Surrogate-model predictions

| Compound | Theory | Remark | Result |
|---|---|---|---|
| TiAl(101) on a V-terminated VB₂(0001) substrate | ML-predicted r2SCAN+rVV10 | this method has passed no lab check, and failed one on pairs that react | ideal work of separation (W_sep) 4.55 J m-2 |
| I4/mmm TiAl₃(001) grown on C2/m Ni₃Sn₄(001) | ML-predicted r2SCAN+rVV10 | - | separation work 2.8 J m-2 |
| Fd-3m PrPt2(100) on P6/mmm NbAu2(11-20) | ML-predicted r2SCAN+rVV10 | - | separation work 3.37 J m-2 |
| Pnma SrTa₂O₆(100) grown on R-3c LaAlO₃(10-14) | ML-predicted r2SCAN+rVV10 | - | separation work 3.33 J m-2 |
| Pnma NiGe(101) grown on P6/mmm YSi₂(10-10) | ML-predicted r2SCAN+rVV10 | - | separation work 2.41 J m-2 |
| Pnma TiB(001) grown on Fm-3m Pb(111) | ML-predicted r2SCAN+rVV10 | - | separation work 2.27 J m-2 |
| Pm-3m RbMnF₃(100) grown on P4/nmm LaOF(100) | ML-predicted r2SCAN+rVV10 | - | separation work 1.02 J m-2 |
| I4/mcm Ta₅Ge₃(110) grown on R3m GeTe(11-20) | ML-predicted r2SCAN+rVV10 | this method failed a lab check: work of separation | separation work 2.3 J m-2 |